# Values estimated by a neural network for real and hypothetical materials (not first-principles results)

## cubic Mo3Ga(110)/tetragonal AlInAs2(100) [zincblende (110)] junction
ML-r2SCAN+rVV10 results
remark: this method failed a lab check
work of separation: 3.2 J/m²

## cubic YN(100)/cubic ZnAl2S4(111) junction
ML-r2SCAN+rVV10 results
remark: this method failed a lab check
work of separation: 1.5 J/m²

## tetragonal TlAlF4(001)/cubic Rb2S(110) junction
ML-r2SCAN+rVV10 results
remark: this method failed a lab check
work of separation: 0.4 J/m²

## tetragonal CuMnAs(001)/rhombohedral La4Ti3O12(0001) junction
ML-r2SCAN+rVV10 results
remark: this method failed a lab check
work of separation: 1.3 J/m²

## cubic SrTiO3(110)/cubic SnTe(110) junction
ML-r2SCAN+rVV10 results
remark: this method failed a lab check
work of separation: 0.5 J/m²

## cubic Cs2TeBr6(100)/trigonal GeO2(10-11) junction
ML-r2SCAN+rVV10 results
remark: this method failed a lab check
work of separation: 0.4 J/m²

## cubic BN(110)/cubic AlP(111)A junction, lattice match 2
ML-r2SCAN+rVV10 results
remark: this method failed a lab check
work of separation: 1.0 J/m²

## tetragonal Ca4Sb2O(001)/cubic SrTiO3(100) junction
ML-r2SCAN+rVV10 results
remark: this method failed a lab check
work of separation: 1.1 J/m²

## P-3m1 PtS2(0001) on Fd-3m Si(100)
ML-r2SCAN+rVV10 results
remark: this method failed a lab check
work of separation: 1.0 J/m²

## W(111) [Pm-3n]/orthorhombic Ca2Ge(001) junction
ML-r2SCAN+rVV10 results
remark: this method failed a lab check
work of separation: 2.8 J/m²

## rhombohedral B6P(10-11)/tetragonal BaWO4(101) junction, lattice match 3
ML-r2SCAN+rVV10 results
remark: this method failed a lab check
work of separation: 0.7 J/m²

## orthorhombic PtSi(101)/cubic PrMg(110) junction
ML-r2SCAN+rVV10 results
remark: this method failed a lab check
work of separation: 3.0 J/m²

## R-3c ZnCO3(10-14) on Pbca PdSe2(001)
ML-r2SCAN+rVV10 results
remark: this method failed a lab check
work of separation: 0.4 J/m²

## trigonal ZrSe2(0001)/tetragonal ThOS(001) junction
ML-r2SCAN+rVV10 results
remark: this method failed a lab check
work of separation: 0.4 J/m²

## cubic LiCl(100)/tetragonal PrSF(001) junction
ML-r2SCAN+rVV10 results
remark: this method failed a lab check
work of separation: 0.5 J/m²

## tetragonal ZrAl3(001)/orthorhombic NiB(111) junction, lattice match 3
ML-r2SCAN+rVV10 results
remark: this method failed a lab check
work of separation: 3.4 J/m²